Properties predicted by machine learning (not first-principles results)

the In0.25Al0.5625Ga0.1875As–AlAs1−xPx (x = 0.25) heterointerface on a (110) ZnS0.75Se0.25 substrate was studied in ML-HSE06 with spin–orbit coupling (remark: this method failed a lab check), where its conduction band offset ΔE_c (positive if lower in the first layer) equals -0.16 eV.
the In0.125Al0.375Ga0.5N–InxGa1−xN (x = 0.25) heterointerface on a (0001) Al0.3125Ga0.6875N substrate was studied in ML-HSE06 with spin–orbit coupling (remark: this method failed a lab check), where its conduction band offset ΔE_c (positive if lower in the first layer) equals -0.72 eV.
the InxAl1−xP (x = 0.6875)–Al0.1875Ga0.8125P0.5625Sb0.4375 heterointerface on a (110) InAs0.25P0.75 substrate was studied in ML-HSE06 with spin–orbit coupling (remark: this method failed a lab check), where its conduction band offset ΔE_c (positive if lower in the first layer) equals 0.07 eV.
Within ML-HSE06 with spin–orbit coupling, the Al0.125Ga0.875As0.8125P0.1875–In0.0625Al0.1875Ga0.75As0.375P0.625 heterointerface on a (110) GaAs substrate (remark: this method failed a lab check) is found to have a conduction band offset ΔE_c (positive if lower in the first layer) of 0.12 eV.
Within ML-HSE06 with spin–orbit coupling, the In0.5Ga0.5As0.25P0.75–GaAs heterointerface on a (110) GaAs substrate (remark: this method failed a lab check) is found to have a conduction band offset ΔE_c (positive if lower in the first layer) of -0.07 eV.
Within ML-HSE06 with spin–orbit coupling, the InxGa1−xSb (x = 0.25)–Hg0.5625Cd0.4375S0.75Te0.25 heterointerface on a (001) InAs substrate (remark: this method failed a lab check) is found to have a conduction band offset ΔE_c (positive if lower in the first layer) of -0.84 eV.
the CdTe–ZnxCd1−xTe (x = 0.25) heterointerface on a (001) CdTe substrate was studied in ML-HSE06 with spin–orbit coupling (remark: this method failed a lab check), where its conduction band offset ΔE_c (positive if lower in the first layer) equals 0.06 eV.
ZnSe/Si0.03125Ge0.96875 on Si(001) was studied in ML-HSE06 with spin–orbit coupling (remark: this method failed a lab check), where its conduction band offset ΔE_c (positive if lower in the first layer) equals 0.01 eV.
the In0.5625Ga0.4375P0.25Sb0.75–InxGa1−xP (x = 0.5) heterointerface on a (001) In0.9375Ga0.0625P substrate was studied in ML-HSE06 with spin–orbit coupling (remark: this method failed a lab check), where its conduction band offset ΔE_c (positive if lower in the first layer) equals 0.00 eV.
In0.9375Al0.0625P/In0.875Ga0.125As0.25P0.75 on InP(001) was studied in ML-HSE06 with spin–orbit coupling (remark: this method failed a lab check), where its conduction band offset ΔE_c (positive if lower in the first layer) equals -0.19 eV.
Within ML-HSE06 with spin–orbit coupling, the GaAs1−xSbx (x = 0.125)–AlAs1−xSbx (x = 0.1875) heterointerface on a (110) AlAs0.8125Sb0.1875 substrate (remark: this method failed a lab check) is found to have a conduction band offset ΔE_c (positive if lower in the first layer) of 0.37 eV.
Within ML-HSE06 with spin–orbit coupling, the In0.0625Al0.6875Ga0.25N–InxAl1−xN (x = 0.1875) heterointerface on a (0001) GaN substrate (remark: this method failed a lab check) is found to have a conduction band offset ΔE_c (positive if lower in the first layer) of -0.30 eV.